Ca12Zn9In9Co5 [Pmn21] by ML-DFT (r2SCAN) → luminous transmittance of a 10 nm thick film 26.2 %
SrCa19Al2Ag4 [No. 129] by ML-DFT (r2SCAN) → luminous transmittance of a 10 nm thick film 56.3 %
Ba5GaAg2 [No. 55] by ML-DFT (r2SCAN) → luminous transmittance of a 10 nm thick film 45.8 %
La4Eu2In3Te3 [Cmcm] by ML-DFT (r2SCAN) → luminous transmittance of a 10 nm thick film 41.6 %
Cu10V4O3 [No. 139] by ML-r²SCAN+rVV10 → luminous transmittance of a 10 nm thick film 26.4 %
Ca2RhPd3Se4 [P-4m2] by ML-DFT (r2SCAN) → luminous transmittance of a 10 nm thick film 43.4 %
LaNiIn2 [No. 63] by ML-DFT (r2SCAN) → luminous transmittance of a 10 nm thick film 22.8 %
LaY2Zr6Ta3C12 [No. 2] by ML-DFT (r2SCAN) → luminous transmittance of a 10 nm thick film 34.5 %
Ca2AlGe3Pd4Pt6Au2 [No. 107] by ML-DFT (r2SCAN) → luminous transmittance of a 10 nm thick film 24.0 %
Li2AuTl [No. 216] by ML-DFT (r2SCAN) → luminous transmittance of a 10 nm thick film 59.5 %
Hf2TaAuRh [No. 123] by ML-DFT (r2SCAN) → luminous transmittance of a 10 nm thick film 22.1 %
Ba3SnO [I4/mcm] by ML-r²SCAN+rVV10 → luminous transmittance of a 10 nm thick film 39.1 %